Surrogate-model predictions for known or invented materials (not simulated directly)

an ML model of a learned potential run on a-Se0.54Al0.25Te0.21 finished: volumetric mass density = 4.33 g cm⁻³
ML-r2SCAN+rVV10 run on a-Si0.63Ta0.31Sr0.06O2.1 (remark: a learned potential made the glass) finished: volumetric mass density = 4.11 g cm⁻³
ML-hybrid DFT (HSE06) run on Lu2SeS2 [Immm] finished: predicted band-gap energy = 2.72 eV
ML-DFT (r2SCAN) run on Au2Zr [I4/mmm] finished: formation enthalpy = -0.63 eV per atom
ML-DFT (r2SCAN) run on Ca2HfO4 [Pbam], neutral O vacancy, O-rich finished: energy of formation = 7.09 eV
ML-r2SCAN+rVV10 on a learned potential's paths run on ThCu2RaS4 [C2/m], S vacancy diffusion, ion charge: -2, path: the easiest finished: migration barrier = 1.19 eV
ML-DFT (r2SCAN) run on FrLaB4H16 [I41/a] finished: mh* = 7.2 m0
ML-r2SCAN+rVV10 with HSE06 band edges run on Cu(110)/single-layer PtS2 junction (remark: this method failed a lab check) finished: Schottky barrier height for electrons = 0.99 eV
ML-hybrid DFT (HSE06) run on InFeO3 [Pnma], interstitial Fe (remark: further charges may be stable) finished: (+/0) defect level above the top of the valence band = 3.05 eV
ML-DD-RSH-CAM run on ZnCuGeO4 [P4122], Li on the Zn site (remark: further charges may be stable) finished: (0/-) defect level above the top of the valence band = 1.86 eV
ML-r2SCAN+rVV10 run on CeSr2S4 [Pbam] finished: lattice contribution to the thermal conductivity at 300 K (directional average, single isotope per element, r2SCAN + BTE) = 4.0 W/m-K
ML-r2SCAN+rVV10 run on Bi2ReLiO7 [C222], (111) surface finished: surface energy = 0.48 J/m²
an ML model of a learned potential run on a-Al0.4La0.35Si0.25O1.63 finished: volumetric mass density = 4.15 g cm⁻³
ML-DFT (r2SCAN) run on WIr on ZnS(110) finished: interfacial energy per unit area (γ_int) = 1.79 J/m²
ML-r2SCAN+rVV10 with HSE06 band edges run on cubic MgO(100) on top of trigonal CaMg2Sb2(0001) finished: valence band step from the substrate to the film = -3.63 eV
ML-hybrid DFT (HSE06) run on MnRuFrCl6 [P-1] finished: predicted band-gap energy = 1.79 eV
ML-r2SCAN+rVV10 run on a-Zr0.62Nb0.23Si0.15O2.12 (remark: a learned potential made the glass) finished: Young's modulus = 111 GPa
ML-DFT (r2SCAN) run on AuKO2 [Cmcm], one potassium and one gold atom with their lattice sites swapped, charge: 0 finished: energy cost of swapping two nearby atoms = 3.48 eV
ML-r2SCAN+rVV10 with HSE06 band edges run on InBiLi2S4 [P2/c], Zr on the Bi site (remark: further charges may be stable) finished: (+/0) defect level above the top of the valence band = 1.74 eV
ML-hybrid DFT (HSE06) run on Rb4Ce3NpS8 [R-3m] finished: predicted band-gap energy = 2.25 eV
ML-HSE06 + spin-orbit coupling run on MgS0.375Se0.625/GaAs0.5Sb0.5 on AlSb(001) (remark: this method failed a lab check) finished: conduction band step from the first layer to the second layer = -0.76 eV
ML-DFT (LDA) run on ZrCe8Si9 [P3m1] finished: modulus of elasticity in shear = 48.0 GPa
ML-r2SCAN, from the Fermi surface run on GaMn3Mg2 [R-3m] finished: directionally averaged Drude plasma energy = 2.63 eV
ML-DFT (r2SCAN) run on ordered Hf1.5Ti0.5Rh [Fm-3m] finished: formation enthalpy = -0.60 eV per atom